Q: What does ML-hybrid DFT (HSE06) give for triclinic GaCu2Ag2AuS9 (P1)?
A: The predicted band gap is 1.17 eV.

Q: What does an ML model of a dielectric-dependent hybrid + spin-orbit coupling give for the β-(AlxGa1−x)2O3 (x = 0.375)/β-Al0.5In0.25Ga1.25O3 heterojunction (substrate: β-Sc2O3(−201)) (remark: this method failed a lab check)?
A: The electron barrier from the first layer into the second is -0.33 eV.

Q: What does ML-DFT (r2SCAN) give for the a-Al2O3–Al3Ir interface (remark: a learned potential made the glass)?
A: The unrelaxed work of separation is 1.78 J/m².

Q: What does ML-DFT (r2SCAN) give for the (101) facet of orthorhombic PrPdAl (Pnma)?
A: The work function is 2.72 eV.